Estimates for ideal, clean interfaces

Ga2Se3(010) [Cc] covered by Ca3WO6(010) [P21/c] | estimated r²SCAN+rVV10 | work of separation W_sep: 1.17 J/m^2